Predictions of a model fitted to DFT for possibly hypothetical materials.

ML-r²SCAN run on ZrCu2 (I41/amd, tetragonal), neutral Cu vacancy, Cu-rich growth conditions finished: defect formation energy = 1.19 eV